Estimated by a model fitted to DFT

| Formula | Space group | System | Method | Remark | Result |
|---|---|---|---|---|---|
| HfO2 | Pca21 | Ca_Hf substitution next to a Cu atom at an interstitial site | ML-HSE06 | shallow levels aren't counted | transition level for +1/0 relative to the VBM 1 eV |
| θ-Al2O3 | - | W_Al-Cl_i pair | ML-estimated HSE06 | - | pair binding energy at total charge +2 0.84 eV |
| 4H-SiC | - | fluorine on the carbon site next to a magnesium atom occupying a silicon site | ML-predicted HSE06 | - | binding energy (positive if they attract) (Fermi level at the conduction band's bottom) 2.44 eV |
| zinc-blende GaAs | F-43m | germanium substituting for gallium paired with interstitial hydrogen | ML-predicted HSE06 | - | complex binding energy, Ge_Ga(+1) + H_i(-1) → Ge_Ga–H_i(0) 0.75 eV |
| elemental silicon-I | - | vanadium interstitial defect paired with a substitutional Pd dopant | estimated HSE06 hybrid DFT | - | binding energy for (Pd(Si)-vanadium(i))^• formed from Pd(Si)^× + vanadium(i)^• (positive if bound) 1.26 eV |
| α-quartz SiO2 | P3221 | complex of arsenic in place of one oxygen atom and sulfur on the oxygen site | ML-predicted HSE06 | shallow levels aren't counted | thermodynamic +1/0 level above the valence band 3.4 eV |
| β-Si3N4 | - | Te_N-N_i complex | ML-HSE06 | shallow levels aren't counted | transition level above valence band (0/-1) 3.34 eV |
| cubic diamond (C) | - | Li on a lattice site next to vanadium on a lattice site | ML-estimated HSE06 | - | complex binding energy for Fermi energy at the conduction band edge (positive means attraction) 1.6 eV |
| TiO2 | I41/amd | Ag_Ti–V_Ti complex in the -6 charge state, anatase | ML-r2SCAN | - | activation energy for migration 2.11 eV |
| InGaZnO4 | P2/m | H interstitial adjacent to one Nb atom in place of a host In atom, an ordered alloy | estimated HSE06 | - | charge-conserving binding energy for Nb_In(+2) + H_i(+1) → Nb_In–H_i(+3) -0.44 eV |
| wurtzite AlN | - | B on Al's site next to Mn on Al's site | ML-predicted HSE06 | - | binding energy of the -1 complex 0.2 eV |
| CuAu-I ordered InGaAs2 | - | nearest-neighbor pair of Sc on the In site and a P atom occupying an In site, an ordered alloy | ML-predicted HSE06 | shallow levels aren't counted | energy of the +1/0 transition above the valence band top 0.54 eV |
| wurtzite GaN | P63mc | F interstitial directly beside Zr at a site normally held by Ga | ML-HSE06 | shallow levels aren't counted | ε(+1/0) referenced to the valence band edge 0.24 eV |
| beta-Ga2O3 | - | single Na atom replacing Ga with one Hf atom in place of a host Ga atom as its nearest neighbour | ML-estimated HSE06 | - | stabilization energy of the pair in Hf_Ga(+1) + Na_Ga(0) → Hf_Ga–Na_Ga(+1) 0.29 eV |